Machine-learning estimates, not calculations

We ran ML-predicted r2SCAN on interstitial Zr diffusion in aluminum arsenide (+1 charge state) and found that its migration barrier is 2.17 eV.